The following values are all machine-learning estimates of the named functional's results, rather than calculations or measurements. Some random noise has been added.

Applied to a vacancy of Te next to Pt on Cd's site in zinc-blende CdTe (F-43m), surrogate HSE gives the binding energy (positive if they attract) (between neutral defects) as 1.1 eV.
Surrogate HSE binding energy of the complex (positive = bound) for neutral defects for the complex formed by substitutional Zn and Nb in an interstitial position (Zn_Ge–Nbᵢ) in Ge: 1.5 eV.
With the surrogate r²SCAN functional, the relaxed separation energy per unit area for the K(110)/TiAl-terminated Ti3AlC(001) interface with C at a coverage of 0.57 ML (remark: not checked against measurements) works out to about 0.3 J m⁻².
The surrogate HSE Eb (neutral pair from neutral constituents, > 0 is attractive) for a Ru–Cr defect pair (Ru_i–Cr_La) in A-La2O3 is about 2.66 eV.
